BGe6Mg3Y10 in #47 | ML-r²SCAN | elastic constant (C11) 130 GPa